Calculated results with some random noise added

Task: estimate the approximate HSE06 result for a C_N substitution next to O substituting for N in wurtzite AlN.
Answer: ε(0/-2) referenced to the valence band edge 5.45 eV

Q: What does approximate HSE06 give for a Ge_Si substitution paired with oxygen substituting for nitrogen in β-Si3N4 (remark: the host may rearrange around O_N(-1))?
A: The fixed-charge binding energy for Ge_Si(0) + O_N(-1) → Ge_Si–O_N(-1) is 1.99 eV.